Surrogate-model predictions

crystal & method & remark & work of separation W$_{sep}$ [J/m^2] \\
\hline
NbPd$_3$(001) on a PdS$_2$(001) substrate & ML-r²SCAN+rVV10 & this method failed a lab check: work of separation & 2.36 \\
Ir(111)/LiF(110) (rock salt type) interface & ML-r²SCAN+rVV10 & this method failed a lab check: a work of adhesion's change between two substrates & 0.63 \\
P63/mmc Ti3SiC2(0001) on Pm-3m NdCd(111) & ML-r²SCAN+rVV10 & - & 3.29 \\
Fm-3m AcH2(111) on P63/mmc AuSn(0001) & ML-r²SCAN+rVV10 & - & 2.66 \\
MoN(10$\bar{1}$0) on an orthorhombic perovskite BaTiO$_3$(100) substrate & ML-r²SCAN+rVV10 & this method failed a lab check: work of separation & 2.3 \\
PaAs$_2$(001) on a BaMoO$_4$(001) substrate & ML-r²SCAN+rVV10 & this method failed a lab check: work of separation & 1.34 \\
Cu$_2$ZnSiTe$_4$(001) on a KNbO$_3$(100) substrate & ML-r²SCAN+rVV10 & - & 0.6 \\
Cu$_2$CdSnTe$_4$(101) on a ScNiBi(110) substrate & ML-r²SCAN+rVV10 & - & 1.46 \\
P63/mmc Mg(10-11) on P-3m1 HfTe2(0001) & ML-r²SCAN+rVV10 & - & 0.61 \\
Ni$_3$Se$_2$(01$\bar{1}$2) on a CuInSe$_2$(110) substrate & ML-r²SCAN+rVV10 & this method failed a lab check: work of separation & 1.02 \\
Nb$_3$Au(110) on an YCu$_5$(10$\bar{1}$0) substrate & ML-r²SCAN+rVV10 & - & 3.5 \\
TbTe(100) on a Ti$_3$O(0001) substrate & ML-r²SCAN+rVV10 & - & 2.13 \\